Within ML-r2SCAN, tetragonal NaEu2S3 (space group P4/mmm) is found to have a plasma frequency of 1.2 eV.

Within ML-r2SCAN, TaPtZn (space group I4mm) is found to have a plasma frequency of 5.3 eV.

monoclinic CrTiSe4 (space group P2/m) was studied in ML-r2SCAN, where its plasma frequency equals 2.7 eV.

Within ML-r2SCAN, Nb2RuB2 (space group P4/mbm) is found to have a plasma frequency of 3.9 eV.

Within ML-r2SCAN, K10Ti3Mn2 (space group P-6m2) is found to have a plasma frequency of 1.7 eV.

Within ML-r2SCAN, Tm2NiSn6 (space group P4/m) is found to have a plasma frequency of 4.3 eV.

Within ML-r2SCAN, Sr2V9Pd4C6 (space group C222) is found to have a plasma frequency of 2.3 eV.

Within ML-r2SCAN, monoclinic Ca8Pd2Si (space group Cm) is found to have a plasma frequency of 1.9 eV.

Within ML-r2SCAN, orthorhombic Ca3La3MnSi5C21 (space group Pmmm) is found to have a plasma frequency of 2.5 eV.

Within ML-r2SCAN, hexagonal Li5Tm5Al2Ga15B3 (space group P6/mmm) is found to have a plasma frequency of 3.3 eV.

Sr2SbZn2 (space group C2/m) was studied in ML-r2SCAN, where its plasma frequency equals 2.3 eV.

Within ML-r2SCAN, orthorhombic Er3As3Ga8 (space group Immm) is found to have a plasma energy in r2SCAN of 3.7 eV.

Within ML-r2SCAN, YMgAu4Ga2 (space group R-3m) is found to have a plasma frequency of 6.1 eV.

monoclinic TiNbNiP (space group P21/m) was studied in ML-r2SCAN, where its plasma frequency equals 3.1 eV.

Within ML-r2SCAN, orthorhombic Ga3Ge2Sb2 (space group Imm2) is found to have a plasma frequency of 3.4 eV.

Within ML-r²SCAN, from the Fermi surface, ScV5C5Se3 (space group P63/mmc) is found to have a mean plasma frequency of 2.5 eV.

orthorhombic ZnCu13SiSn3 (space group Fmmm) was studied in ML-r2SCAN, where its plasma frequency equals 5.9 eV.

Within ML-r2SCAN, tetragonal Rh5PdGa4 (space group P4/mmm) is found to have a plasma frequency of 4.0 eV.

Within ML-r2SCAN, hexagonal Na2TaVS4 (space group P-6m2) is found to have a plasma frequency of 0.5 eV.

Within ML-r2SCAN, tetragonal Mn4Co3Ni (space group I4/mmm) is found to have a plasma frequency of 3.9 eV.

orthorhombic Hf2ZrTl2CuMo (space group Ima2) was studied in ML-r2SCAN, where its plasma frequency equals 2.8 eV.

Within ML-r2SCAN, tetragonal Y2HfIr4Ga3 (space group P-4m2) is found to have a plasma frequency of 3.3 eV.

Within ML-r2SCAN, orthorhombic SrZn4Al2 (space group Cmmm) is found to have a plasma frequency of 6.3 eV.

orthorhombic Sc3Ir4Ge4 (space group Immm) was studied in ML-r2SCAN, where its plasma frequency equals 3.1 eV.